Neural-network predictions for possibly hypothetical materials (not calculations).

ML-r2SCAN predicts that B12 Li5 Si2 (R-3m) has an estimated band gap of 0.0 eV.
ML-DD-RSH-CAM predicts that antisite platinum on the tin sublattice in O4 Pt1 Sn1 (Cmmm) (remark: further charges may be stable) has a transition level above valence band (+1/0) of 0.5 eV.
ML-r2SCAN+rVV10 gives La(IO₃)₃·2H₂O (P-1) a hole mass of 6 m_e.
ML-r2SCAN+rVV10 with HSE06 band edges predicts that the ScAl₃(110) (Pm-3m)/YTaO₄(001) (P2/c) interface, lattice match 2 (remark: this method failed a lab check) has an electron barrier of 0.9 eV.
ML-r2SCAN+rVV10 gives K5BrF4 (C2/m) an estimated band gap of 5.3 eV.
ML-r2SCAN predicts that TiNi8O3 (Pm) has a shear modulus of 60 GPa.
ML-r2SCAN predicts that Ag1 Ba1 Zn2 (R-3m) has an energy of formation of -0.2 eV per atom.
ML-r2SCAN gives KY3O2(AsO4)2 (C2/m) a hole mass of 6 m_e.